Estimates for ideal, clean interfaces

- Ca(111)/N-ended MoN(11−20) (δ-MoN type) interface: ML-predicted r²SCAN+rVV10 (remark: this method has passed no lab check, and failed one on pairs that react) work of separation W_sep 2.6 J m⁻²
- V₂C(010) [Pbcn] grown on Ta₂C(10-10) [P-3m1]: ML-predicted r²SCAN+rVV10 work of separation W_sep 5.9 J m⁻²
- I4/mmm Sr2TiO4(001) on P213 ZrOS(110): ML-predicted r²SCAN+rVV10 work of separation W_sep 1 J m⁻²
- Pm-3m HfRu(110) on C2/m Sr2Ru3O10(10-1): ML-predicted r²SCAN+rVV10 work of separation W_sep 4.8 J m⁻²